Estimates, from a fitted model

For each compound: ML-estimated average atomic volume [Å³]; ML-estimated shear modulus [GPa]; ML-estimated melting point [K]; ML-estimated highest phonon frequency [cm⁻¹]; ML-estimated total thermal conductivity [W/(m K)]
Na$_7$Cd$_6$Te$_6$H$_3$O$_{23}$ | 14.5, 20, 940, 1100, 1.1
Ba2Hf0.93Ti1.07O6 | 13.7, 110, 2500, 720, 4.7
K$_6$Sn$_2$S$_7$ | 30, 9, 1000, 360, 1.2
BiHf$_4$S$_8$ | 23, 27, 1700, 360, 1.6
K2Sm6Zn3PdS14 | 23, 30, 1500, 360, 1.2
Ag2Co2B12O21 (C2/c) | 9.2, 66, 1200, 1400, 4.9
orthorhombic KLi$_2$B$_6$ClO$_{10}$ (P2$_1$2$_1$2$_1$) | 11.5, 33, 1100, 1500, 2.6
H$_9$PdC$_4$N$_3$Cl$_2$ | 11.3, 7.2, 450, 3300, 2.0
NiH$_8$C$_2$Se$_2$N$_4$Cl$_2$ | 13.1, 8, 580, 3500, 1.8
HfS$_2$Br$_{12}$ | 33, 5.4, 420, 420, 0.70
Sc$_5$Cu$_4$ | 18.3, 34, 1100, 250, 21
Ir2Ge3P6O25 | 12.1, 46, 1100, 1200, 4.6
Zn$_3$Mo$_2$S$_2$ | 16.4, 52, 1400, 410, 2.6
Ho2Si5Ru3 | 15.8, 90, 2000, 450, 6.2
lithium orthosilicate (Li$_4$SiO$_4$) | 9.2, 57, 1500, 950, 4.3
monoclinic Ag$_2$ZrTe$_3$ (C2/m) | 27, 16, 1200, 200, 0.54
PdIr$_2$O$_4$ | 11.5, 55, 1600, 680, 11
BaF$_4$ | 15.3, 13, 700, 580, 1.4
ZrCu$_2$O$_2$ | 12.1, 57, 1600, 560, 5.4
ZnBa3H6Br2O6 | 15.3, 16, 930, 3000, 1.2
BaHg$_3$Se$_4$ | 29, 16, 1000, 210, 0.39
Cs3CuCl5 (P-62c) | 34, 5.7, 740, 300, 0.65
Ho$_2$Zr$_2$Se$_4$SO$_{18}$ | 14.1, 35, 1200, 1000, 1.5
MnPH$_4$C$_6$NO$_5$ | 11.5, 13, 670, 3200, 2.3
Co$_2$LaGe | 17.8, 39, 1500, 270, 9
Na2LiCa2F7 | 12.9, 28, 1100, 490, 2.5
C$_3$F$_5$H$_9$SSiTe | 12.4, 4.8, 330, 3000, 1.4
YbBPd$_{2.4}$Dy$_{0.6}$ | 16.0, 39, 1500, 450, 14
HoB$_2$Ir$_2$ | 14.2, 55, 2200, 710, 21
Ba3Br2O6Te2 | 22, 17, 1400, 680, 1.2
SmKP$_2$Se$_7$ | 27, 11, 950, 440, 0.77
Eu$_3$Ge$_2$P$_4$ | 24, 35, 1400, 340, 2.5